| compound | space group | functional | result |
|---|---|---|---|
| Nd$_{3}$Mg$_{2}$Sb$_{2}$P$_{3}$Pd$_{16}$ | P4/mmm | ML-r²SCAN | volume-normalized absorption cross section of a small nanosphere in water (400–700 nm) 18 μm²/μm³ |
| CrBr | Fm-3m | ML-r²SCAN | interband ε$_{2}$ averaged over 800–2500 nm 5 |
| Ca$_{3}$RhGa$_{3}$ | C2/m | ML-r²SCAN | reflectivity for light of wavelength 650 nm 57 % |
| SrLa$_{3}$Mo$_{4}$ | P4/mmm | ML-r²SCAN | interband ε$_{2}$ averaged over 800–2500 nm 42 |
| Zn$_{5}$Cd$_{15}$In$_{9}$Sn$_{6}$ | Cmmm | ML-r²SCAN | R$_{min}$ at the reflectivity dip 78 % |
| Cs2SrNb2O7 | I4/mmm | ML-r²SCAN | K 70 GPa |
| LuY$_{3}$O$_{6}$ | C2 | ML-r2SCAN+U and HSE06 | stiffness coefficient c$_{11}$ 238 GPa |
| SrFe4Sn12 | Im-3 | ML-r²SCAN | Im ε$_{inter}$ at ħω = 0.75 eV 59 |